Estimated by a model fitted to DFT

Task: estimate the ML-predicted r2SCAN+rVV10 result for tetragonal MgF2(101)/tetragonal Sr2ZnN2(001).
Answer: work of separation 0.5 J/m²